formula  symmetry  case  method  lattice thermal conductivity along the c axis [W/m-K]
rhombohedral scandium bromide (ScBr3)  R-3  at 300 K  ML-r²SCAN+U+rVV10  0.64
triclinic Sr7Cd3Ge3O13  P1  at 300 K  ML-DFT (r2SCAN)  1.73
ScInSO4F2  Pnna  at 300 K  ML-DFT (r2SCAN)  0.83
trigonal copper beryllium chromium oxide (CuBe2CrO4)  P-3m1  at 300 K  ML-r²SCAN+U  71
orthorhombic Al2GeO5  Pnma  at 300 K  ML-DFT (r2SCAN)  10.7
triclinic K2SrAs2O7  P1  at 300 K  ML-DFT (r2SCAN)  0.77
triclinic Ca2As2O7  P-1  at 300 K  ML-DFT (r2SCAN)  1.80
Ce2Si2S7  P-1  at 300 K  ML-r²SCAN+rVV10  1.52
trigonal Ba3Si6O9N4  P3  at 300 K  ML-DFT (r2SCAN)  2.79
triclinic strontium chloride (SrCl3)  P-1  at 300 K  ML-r²SCAN+U+rVV10  0.95
Y2NiMnSe6  P21/c  at 300 K  ML-r²SCAN+U  1.53
orthorhombic barium strontium silicide (BaSrSi)  Pnma  at 300 K  ML-DFT (r2SCAN)  1.16